Within ML-DFT (r2SCAN), V9CN8 (P-6m2) is found to have an estimated band-gap energy of 0.00 eV.